Output of a DFT surrogate for materials that may not exist (not calculations)

amorphous Hf-Y-Al-O-N (cation ratio Hf:Y:Al = 60:30:10, N/(N+O) = 0.19) | ML-r2SCAN+rVV10 (remark: a learned potential made the glass) | ΔE_form: -3.3 eV/atom
Mn9Ta3Si4 (space group Pm), (001) surface plane | ML-RPBE | RPBE-calculated carbon adsorption energy ΔE_C*: 1.1 eV
Ge/Si0.46875Ge0.5Sn0.03125 on GaAs(001) | ML-HSE06+SOC (remark: this method failed a lab check) | CBO (Si0.46875Ge0.5Sn0.03125 − Ge): -0.2 eV
Ta5B6/6H-SiC (0001) contact | ML-r2SCAN | specific interface energy γ_i: 2.4 J/m²
trigonal SiO2 (10-10) contacted by tetragonal ZrSiS (001) | ML-r2SCAN+rVV10 with HSE06 band edges (remark: this method failed a lab check) | n-type Schottky barrier height: 3.2 eV
BaSr2(CO3)2F2 (space group Cmcm), at 300 K | ML-r2SCAN | phonon thermal conductivity of the isotopically pure crystal: 1.6 W/mK
interface of In0.875Al0.125P0.3125Sb0.6875 with In0.5625Al0.4375As0.5625Sb0.4375 on GaSb(001) | ML-HSE06+SOC (remark: this method failed a lab check) | CBO (In0.5625Al0.4375As0.5625Sb0.4375 − In0.875Al0.125P0.3125Sb0.6875): 0.1 eV
BaYRu2Ge2 (space group P4mm) | ML-r2SCAN | predicted energy gap: 0.0 eV
Gd3La2H15O15 (space group C2/c), (11-3) surface plane, from the bulk band edges | ML-r2SCAN | IP: 6.0 eV
Mg3BaKAs3 (space group P4/nmm) | ML-r2SCAN+rVV10 | E_form: -1.0 eV/atom
Lu2Sr2O5 (space group P2/c) | ML-r2SCAN | hole effective mass: 2.4 mₑ
amorphous As–Te (53 at.% As and 47 at.% Te) | ML-r2SCAN (remark: a learned potential made the glass) | static dielectric constant: 24
amorphous Fe–Mo–Y–B (60 at.% Fe, 17 at.% Mo, 3 at.% Y and 20 at.% B) | ML-r2SCAN (remark: a learned potential made the glass; the modulus is about 15% above a fully relaxed glass's) | modulus of elasticity in tension: 163 GPa
Zn6OF11 (space group P1) | ML-HSE06 | predicted energy gap: 3.2 eV
single-layer MoTe2 channel with an a-In0.9Mg0.1O1.45 dielectric | ML-r2SCAN with hybrid band edges (remark: a learned potential made the glass; this method failed a lab check) | electron barrier height: -1.0 eV
In2Ni (space group Fm-3m) | ML-r2SCAN | bulk elastic modulus: 92 GPa
amorphous ZrGeOx (Zr:Ge = 60:40) | ML-r2SCAN with HSE06's shift (remark: a learned potential made the glass; this method failed a lab check) | predicted optical gap E_opt from Tauc extrapolation: 5.2 eV
ZnMnBi2O6 (space group R3) | ML-r2SCAN+U | electron band mass: 0.9 mₑ
Al8LaC5N4 (space group Cmmm) | ML-HSE06 | predicted energy gap: 0.0 eV
amorphous Si0.51Ti0.25Ca0.24Ox | ML-r2SCAN with HSE06's shift (remark: a learned potential made the glass; this method failed a lab check) | predicted optical gap E_opt from Tauc extrapolation: 4.6 eV
Fe9Y2Ce (space group R-3m), (10-11) surface plane | ML-PBEsol | γ_surf: 1.9 J/m²
interface of β-(AlxIn1−x)2O3 (x = 0.75) with β-(InxGa1−x)2O3 (x = 0.125) on β-AlIn0.5Ga0.5O3(010) | an ML model of a dielectric-dependent hybrid+SOC (remark: this method failed a lab check) | VBO (β-Al1.5In0.5O3 − β-In0.25Ga1.75O3): -0.2 eV
stack of two HfTe3 monolayers | ML-r2SCAN+rVV10 (remark: this method failed a lab check) | separation work: 0.38 J/m²
AlInN2 (space group Pna21), H_i defect | an ML model of the study of a defect (r2SCAN, against HSE06's band edges) (remark: further charges may be stable) | defect formation energy for a midgap Fermi level, minimized over the allowed atomic chemical potentials: 0.8 eV